Machine-learned estimates follow: all values approximate what the named method would give, and none is a calculation or measurement. Some random noise has been added.

Within estimated r²SCAN, the bulk-to-interface segregation energy for an extra tungsten atom between lattice sites at an interface site in the Pb/Si(111) stack (remark: an idealized interface) comes to -1.2 eV.
If estimated HSE06 is used for a tin–niobium defect pair (Sn_Si–Nb_i) in HfSiO4 (hafnium silicate) (#141), the resulting complex binding energy (neutral defects, energy cost of separating the pair) is 1.1 eV.
Property: relaxed interfacial work of separation; system: rock salt-structured TaN(110) coated with Cr(110), with oxygen at 1/3 monolayer coverage at the boundary (remark: this method has passed no lab check, and failed one on pairs that react); estimated r2SCAN+rVV10 value: about 2.4 J m⁻².
The estimated r²SCAN functional places the work of separation (relaxed, with the impurity staying on whichever surface gives the lower energy) for a layer of Cr(110) on a substrate of N-terminated Ti3AlN(001) with 0.38 ML of nitrogen sandwiched between them (remark: not checked against measurements) at 2.4 J m⁻².
Note on the interface between Ca(111) and C-terminated WC(0001) containing an amount of sulfur equivalent to 3/4 ML (remark: not checked against measurements): work of separation after relaxation with estimated r²SCAN is about 2.5 J m⁻².
Based on estimated HSE06, the binding energy of the complex (energy released on pairing) for neutral defects for the Mg_Ge–Fᵢ center in diamond-cubic Ge is estimated at about 2.1 eV.
The estimated HSE06 association energy for neutral pair from neutral constituents (energy cost of separating the pair) for Au on Sc's site next to interstitial Mo in cubic Sc2O3 (Ia-3) is about 4.9 eV.
We report the estimated HSE06 complex binding energy (neutral defects, > 0 is attractive) for Al on Si's site next to interstitial B in beta-Si3N4 (P63/m) as 5.76 eV.
In the estimated HSE06 description of Sb on Hf's site next to interstitial Co in HfSiO4 (I41/amd), the binding energy for neutral pair from neutral constituents (> 0 is attractive) is about 2.1 eV.
For reference, the estimated HSE06 binding energy (neutral defects, positive means attraction) for Sr on Zn's site next to interstitial Li in wurtzite ZnO (P63mc) is 0.53 eV.
At the estimated r²SCAN level, the relaxed work of separation (cost per unit area of detaching the film, with the impurity on the more favourable face) for the Pd(111)/BaO-terminated BaSnO3(001) interface after the addition of 9.8 atoms/nm² of phosphorus (remark: not checked against measurements) is 0.49 J m⁻².
